A fitted model's guesses for known or invented materials.

Compound & Method & Remark & W_sep (unrelaxed) [J/m²] \\
\hline
HfO₂/crystalline Cr₃MoN₄ interface, interfacial oxygen 2 nm⁻² & ML-DFT-r2SCAN & a learned potential made the glass & 3.16 \\
HfSiO₄/crystalline Mg₃Hf interface & ML-DFT-r2SCAN & a learned potential made the glass & 1.96 \\
HfSiO₄/MoSi₃ interface, interfacial oxygen 4.5 nm⁻² & ML-DFT-r2SCAN & a learned potential made the glass & 1.56 \\
Al₂O₃/Ti₃Sb interface & ML-DFT-r2SCAN & a learned potential made the glass & 1.37 \\
SiO₂/AgCd interface & ML-DFT-r2SCAN & a learned potential made the glass & 0.10 \\
SiO₂/NbZr interface & ML-DFT-r2SCAN & a learned potential made the glass & 2.85 \\
ZrO₂/Ru₃Mg interface & ML-DFT-r2SCAN & a learned potential made the glass & 2.64 \\
Ir3Ru on amorphous HfO2 & ML-DFT-r2SCAN & a learned potential made the glass & 1.97 \\